Estimates from a network trained on simulations for known or invented materials:

| Compound | Space group | Functional | Surface energy [J/m²] |
|---|---|---|---|
| monoclinic Ti5P2(31-1) slab | C2/c, monoclinic | ML-r2SCAN+rVV10 | 2.28 |
| orthorhombic Ti4MgN2(131) slab | Cmcm, orthorhombic | ML-PBEsol | 2.05 |
| tetragonal MgSiP2(001) slab | P-4m2, tetragonal | ML-r2SCAN | 0.96 |
| hexagonal ScZr5In3(0001) slab | P63/mcm, hexagonal | ML-r2SCAN | 1.59 |